At the ML-r²SCAN+rVV10 level, tetragonal Nb3Si2(111) with a cubic ScS(100) overlayer (remark: this method failed a lab check) shows an interface separation energy of 1.9 J/m^2.
According to ML-r²SCAN+rVV10 with HSE06 band edges, the Sn(101)/antimonene monolayer junction (remark: this method failed a lab check) has an E_c − E_F at the interface of 0.7 eV.
According to ML-r2SCAN meta-GGA, ZrGaNi6As4 (I4mm) has an unscreened plasma frequency of 3.1 eV.
At the ML model of the study of adsorption in HSE06 (starting from r²SCAN's structures) level, the (010) surface of Sr16In7Ga24Ir (Cmmm) shows an E_ads(H) from HSE06 of -0.3 eV.